Surrogate-model predictions

molybdenite (MoS2) (P63/mmc), Ta on Mo's site next to interstitial O
functional: ML-HSE06
fixed-charge binding energy (q = -1): 0.11 eV

monoclinic HfO2 (P21/c), Mg_Hf substitutional defect in the first coordination shell of the Li_Hf substitutional defect
functional: ML-estimated HSE06
remark: shallow levels aren't counted
thermodynamic -3/-5 level above the valence band: 2.49 eV

4H-SiC, nearest-neighbor pair of a Sn atom occupying a C site and Ga at a Si site
functional: ML-HSE06
energy gain upon Ga_Si(-1) + Sn_C(0) → Ga_Si–Sn_C(-1): -0.17 eV

β-Ga2O3, Ta on Ga's site next to Ti on Ga's site
functional: ML-HSE06
binding energy for E_F pinned at mid-gap: -0.61 eV